These calculated values have been blurred a little, so none is exact

When an oxygen divacancy (VO–VO) in theta-Al2O3 is calculated with approximate HSE06 (remark: at or just beyond a band edge in HSE06), the transition level below conduction band (-1/-2) is -0.3 eV.